Surrogate-model predictions

Compound  Theory  Work of separation [J/m²]
I-42d CuInS2(101) on Pbca ZnSb(010)  ML-estimated r2SCAN+rVV10  0.72
Fd-3m ZnGa2O4(100) on I-4 ZnIn2Se4(100)  ML-estimated r2SCAN+rVV10  0.93